Estimated by a model fitted to DFT

Compound & Method & Remark & Work of separation [J m-2] \\
\hline
film of cubic Co$_2$FeAl (100) on tetragonal NbIr (100) & ML-r2SCAN+rVV10 & - & 4.99 \\
P63/mmc Re(0001) on Fm-3m CaO(100) & ML-r2SCAN+rVV10 & this method failed a lab check: work of separation & 1.15 \\
P63/mmc Re(10-10) on I-42m Cu2HgSiTe4(110) & ML-r2SCAN+rVV10 & this method failed a lab check: work of separation & 2.51 \\
film of trigonal La$_2$O$_2$S (01$\bar{1}$1) on orthorhombic ZnSiN$_2$ (100) & ML-r2SCAN+rVV10 & - & 1.62 \\
film of rhombohedral Y$_2$C (0001) on trigonal TiTe$_2$ (0001) & ML-r2SCAN+rVV10 & - & 2.55 \\
P63/mmc AuSn(0001) on R-3 ZnTiO3(0001) & ML-r2SCAN+rVV10 & this method failed a lab check: work of separation & 0.71 \\
P4/nmm NdOCl(001) on Cmcm Sr3Sn2O7(100) & ML-r2SCAN+rVV10 & - & 0.6 \\
film of cubic MgCu$_2$ (100) on tetragonal ScPO$_4$ (110) & ML-r2SCAN+rVV10 & this method failed a lab check: work of separation & 0.77 \\
R-3c TeO3(10-11) on Pn-3m SiC2N4(100) & ML-r2SCAN+rVV10 & - & 1.25 \\
film of hexagonal Tb (10$\bar{1}$1) on trigonal BaMg$_2$Bi$_2$ (0001) & ML-r2SCAN+rVV10 & this method failed a lab check: work of separation & 1.56 \\
Pbcn Mo2C(101) on R-3m Sr2NBr(0001) & ML-r2SCAN+rVV10 & this method failed a lab check: work of separation & 0.7 \\
R-3m Bi4Se3(0001) on Fm-3m LiCl(100) & ML-r2SCAN+rVV10 & this method failed a lab check: work of separation & 0.25 \\
film of hexagonal Ta$_2$GaC (0001) on monoclinic As$_2$Te$_3$ (100) & ML-r2SCAN+rVV10 & this method failed a lab check: work of separation & 3.1 \\
film of hexagonal WN (10$\bar{1}$0) on cubic CuS$_2$ (110) & ML-r2SCAN+rVV10 & - & 0.54 \\
film of hexagonal Zr (10$\bar{1}$0) on orthorhombic Cu$_2$HgSiS$_4$ (110) & ML-r2SCAN+rVV10 & this method failed a lab check: work of separation & 2.71 \\
P63/mmc Tl(10-11) on P-3m1 PtS2(0001) & ML-r2SCAN+rVV10 & this method failed a lab check: work of separation & 0.64 \\
film of cubic SmRh (110) on cubic YNi$_2$ (110) & ML-r2SCAN+rVV10 & - & 3.15 \\
film of tetragonal BaS$_3$ (001) on orthorhombic Ag$_2$BaSnS$_4$ (001) & ML-r2SCAN+rVV10 & - & 0.66 \\
film of trigonal PtTe$_2$ (0001) on TaN (10$\bar{1}$0) (P$\bar{6}$m2) & ML-r2SCAN+rVV10 & - & 0.57 \\
W (110)–SiC (10$\bar{1}$0) (4H type) interface & ML-r2SCAN+rVV10 & this method failed its lab check & 3.87 \\
film of cubic La (110) on tetragonal CuBSe$_2$ (101) & ML-r2SCAN+rVV10 & this method failed a lab check: work of separation & 2.18 \\
P-6m2 ZrTe(11-20) on R-3m Sb(01-15) & ML-r2SCAN+rVV10 & - & 1.13 \\
film of hexagonal ZrTe (10$\bar{1}$0) on cubic YSb (100) & ML-r2SCAN+rVV10 & - & 0.44 \\
film of cubic Pt (100) on cubic MgAu (111) & ML-r2SCAN+rVV10 & - & 3.61 \\